{"compound": "Ru₂Na₃Cl₉", "space_group": "P6₃/mmc", "method": "ML-r2SCAN+rVV10", "density of states effective mass of holes [m_e]": 7.7}
{"compound": "PaNaK₂Se₄", "space_group": "P2/m", "method": "ML-r2SCAN", "non-SOC r2SCAN band gap [eV]": 1.48}
{"compound": "W₂CrLiO₈", "space_group": "C2/c", "method": "ML-r2SCAN+U", "energy width of the spin-wave spectrum [meV]": 3.2}
{"compound": "GaTi₆Dy₂Na₃O₁₈", "space_group": "P2₁/c", "system": "calculated at 300 K", "method": "ML-r2SCAN", "50% thermal conductivity accumulation frequency [1/cm]": 57.5}
{"compound": "BaCa3Pt2Au7", "space_group": "P31m", "method": "ML-r2SCAN", "interband ε2 at 1 eV": 27.3}
{"compound": "Zr₆Fe₂Si₁₂NiRh₉", "space_group": "P4̄m2", "method": "ML-r2SCAN", "magnetic transition temperature (MFA) [K]": 372}
{"compound": "Sn₂K₂Se₃", "space_group": "Pmmn", "method": "ML-r2SCAN", "highest polar longitudinal optical phonon frequency [1/cm]": 221}
{"compound": "W₂NiO₇", "space_group": "Pnma", "method": "ML-r2SCAN+U", "vibrational contribution to the free energy at 600 K [meV per atom]": -33}
{"compound": "Hf₃Sc", "space_group": "P6₃/mmc", "method": "ML-r2SCAN", "Fermi-level density of states [per eV per atom]": 0.621}
{"compound": "Gd7ErO12", "space_group": "I212121", "method": "ML-r2SCAN", "remark": "4f levels left out", "hydrostatic pressure coefficient of the energy gap [meV/GPa]": 14}
{"compound": "Co₂P₉S₆", "space_group": "P6̄2m", "method": "ML-r2SCAN", "C11 [GPa]": 72}
{"compound": "Zn₂Fe₂Pd", "space_group": "Immm", "method": "ML-r2SCAN", "VLT (10 nm film) [%]": 27.1}
{"compound": "MoHoO₄F", "space_group": "P2₁/c", "method": "ML-r2SCAN shifted to the HSE06 gap", "E_onset (direct absorption, α = 1/μm) [eV]": 5.44}
{"compound": "Ti₃As", "space_group": "P6̄2m", "method": "ML-r2SCAN", "ρ·λ [×10⁻¹⁶ Ω m²]": 23.4}
{"compound": "ZnPt₂Nb", "space_group": "I4/mmm", "method": "ML-r2SCAN", "CIE L*": 78.2}
{"compound": "Pd₄Ta₃Sc", "space_group": "Pm", "method": "ML-r2SCAN", "C66 [GPa]": 69.7}
{"compound": "Y₂(SeO₃)₃ (yttrium selenite)", "space_group": "P6₃/m", "method": "ML-r2SCAN", "effective mass of holes in the c direction [m_e]": 5.5}
{"compound": "LiInMo2O8", "space_group": "C2/c", "method": "ML-r2SCAN", "upper limit of the phonon spectrum [1/cm]": 930}
{"compound": "ScGeNbO₆", "space_group": "P4₂nm", "method": "ML-r2SCAN+U", "C33 [GPa]": 442}
{"compound": "CdSe/AlAs0.5Sb0.5 on Hg0.125Mg0.875Se(001)", "method": "ML-HSE06+SOC", "predicted energy gap of the first layer [eV]": 1.33}
{"compound": "LuSrNaSe₃", "space_group": "Cmcm", "method": "ML-r2SCAN+SOC", "linear spin-splitting coefficient of the conduction band [eV Å]": 0.0000}
{"compound": "C₁₂H₁₀FeN₈", "space_group": "P1̄", "method": "ML-r2SCAN+rVV10 shifted to the HSE06 gap", "long-wavelength limit of the optical refractive index n∞": 1.86}
{"compound": "C16H14", "space_group": "C2/c", "method": "ML-HSE06", "predicted minimum direct band gap [eV]": 4.67}
{"compound": "CuHAsO₄", "space_group": "R3̄", "method": "ML-r2SCAN shifted to the HSE06 gap", "long-wavelength refractive-index anisotropy": 0.029}